Machine-learning estimates for possibly hypothetical materials.

When Gd on Zn's site in ZnSnP2 (I-42d) (in the growth that favours it most) is calculated with ML-r²SCAN with HSE06 band edges (remark: further charges may be stable), the defect formation energy of the 0 charge state for EF at the valence band edge is 2.76 eV. We ran ML-r²SCAN+rVV10 with HSE06 band edges on an Al dopant on a Si site in monoclinic HgCu2SiTe3S (Cm) (in the growth that favours it most) (remark: further charges may be stable) and found that its defect formation energy of the 0 charge state for EF at the valence band edge is 0.93 eV. When an interstitial H atom in PbFCl-type GdOCl (in the growth that favours it most) is calculated with ML-r²SCAN with HSE06 band edges (remark: further charges may be stable), the defect formation energy of the 0 charge state for EF at the valence band edge is 3.27 eV. When a Bi dopant on a B site in orthorhombic CuTiBTeSe6 (Pmmm) (in the growth that favours it most) is calculated with ML-r²SCAN with HSE06 band edges (remark: further charges may be stable), the defect formation energy of the 0 charge state for EF at the valence band edge is 1.47 eV. We ran ML-r²SCAN with HSE06 band edges on Cu on Mg's site in Ba2MgTe3O12 (R-3m) (in the growth that favours it most) (remark: further charges may be stable) and found that its defect formation energy of the 0 charge state for EF at the valence band edge is 0.38 eV. We ran ML-r²SCAN+rVV10 with HSE06 band edges on a C dopant on a P site in triclinic FeP10 (iron phosphide) (P-1) (in the growth that favours it most) (remark: further charges may be stable) and found that its defect formation energy of the 0 charge state for EF at the valence band edge is 2.25 eV. We ran ML-r²SCAN+rVV10 with HSE06 band edges on a N dopant on an O site in tetragonal CsAgO (cesium silver oxide) (I4/mmm) (in the growth that favours it most) (remark: further charges may be stable) and found that its defect formation energy of the 0 charge state for EF at the valence band edge is 3.54 eV. When a vacancy on the Cs sublattice in monoclinic CsTlCdTe3 (cesium thallium cadmium telluride) (Cc) (in the growth that favours it most) is calculated with ML-r²SCAN+rVV10 with HSE06 band edges (remark: further charges may be stable), the defect formation energy of the 0 charge state for EF at the valence band edge is 1.19 eV. When a Hf dopant on a Sc site in monoclinic CaSc2O4 (calcium scandium oxide) (P21/c) (in the growth that favours it most) is calculated with ML-r²SCAN with HSE06 band edges (remark: further charges may be stable), the defect formation energy of the 0 charge state for EF at the valence band edge is 0.80 eV. We ran ML-r²SCAN+rVV10 with HSE06 band edges on a Dy dopant on a Ba site in orthorhombic BaLaMg2As7 (barium lanthanum magnesium arsenide) (Pnma) (in the growth that favours it most) (remark: further charges may be stable) and found that its defect formation energy of the 0 charge state for EF at the valence band edge is 1.46 eV. We ran ML-r²SCAN+rVV10 with HSE06 band edges on Br on S's site in WS2 (R3m) (in the growth that favours it most) (remark: further charges may be stable) and found that its defect formation energy of the 0 charge state for EF at the valence band edge is 2.22 eV. When Mg on Ga's site in InGaP2 (I-42d) (in the growth that favours it most) is calculated with ML-r²SCAN with HSE06 band edges (remark: further charges may be stable), the defect formation energy of the 0 charge state for EF at the valence band edge is 1.19 eV. When interstitial H in Lu2WO6 (P2/c) (in the growth that favours it most) is calculated with ML-r²SCAN with HSE06 band edges (remark: further charges may be stable), the defect formation energy of the 0 charge state for EF at the valence band edge is 1.53 eV. When K on the Zn site in orthorhombic Zn3K2SiAs4 (Ibam) (in the growth that favours it most) is calculated with ML-r²SCAN with HSE06 band edges (remark: further charges may be stable), the defect formation energy of the 0 charge state for EF at the valence band edge is 2.24 eV. We ran ML-r²SCAN with HSE06 band edges on a Ho dopant on a Sc site in orthorhombic LaScO3 (lanthanum scandium oxide) (Pnma) (in the growth that favours it most) (remark: further charges may be stable) and found that its defect formation energy of the 0 charge state for EF at the valence band edge is 0.40 eV. When a vacancy on the S sublattice in monoclinic AgBSeS (Cc) (in the growth that favours it most) is calculated with ML-r²SCAN with HSE06 band edges (remark: further charges may be stable), the defect formation energy of the 0 charge state for EF at the valence band edge is 2.15 eV. When a Si dopant on a C site in tetragonal Al4C2SeS (I-4) (in the growth that favours it most) is calculated with ML-r²SCAN with HSE06 band edges (remark: further charges may be stable), the defect formation energy of the 0 charge state for EF at the valence band edge is 2.56 eV. When a F dopant on a Se site in rhombohedral Cd4TeSe3 (R3m) (in the growth that favours it most) is calculated with ML-r²SCAN+rVV10 with HSE06 band edges (remark: further charges may be stable), the defect formation energy of the 0 charge state for EF at the valence band edge is 1.46 eV. When an Al dopant on a Zr site in triclinic Hf3ZrO8 (hafnium zirconium oxide) (P-1) (in the growth that favours it most) is calculated with ML-r²SCAN with HSE06 band edges (remark: further charges may be stable), the defect formation energy of the 0 charge state for EF at the valence band edge is 2.69 eV. We ran ML-r²SCAN+rVV10 with HSE06 band edges on Ga on the In site in tetragonal Ag2GaInSe4 (silver gallium indium selenide) (I-4) (in the growth that favours it most) (remark: further charges may be stable) and found that its defect formation energy of the 0 charge state for EF at the valence band edge is 0.06 eV. We ran ML-r²SCAN with HSE06 band edges on F on O's site in SnO2 (Pbcn) (in the growth that favours it most) (remark: further charges may be stable) and found that its defect formation energy of the 0 charge state for EF at the valence band edge is 0.27 eV. We ran ML-r²SCAN with HSE06 band edges on Se on S's site in Zn4Se3S (P-43m) (in the growth that favours it most) (remark: further charges may be stable) and found that its defect formation energy of the 0 charge state for EF at the valence band edge is -0.05 eV. We ran ML-r²SCAN with HSE06 band edges on W on V's site in Ba2VN3 (Cmce) (in the growth that favours it most) (remark: further charges may be stable) and found that its defect formation energy of the 0 charge state for EF at the valence band edge is 0.56 eV. When Cu on Cd's site in Cu2CdGeSe4 (I-42m) (in the growth that favours it most) is calculated with ML-r²SCAN with HSE06 band edges (remark: further charges may be stable), the defect formation energy of the 0 charge state for EF at the valence band edge is 0.61 eV.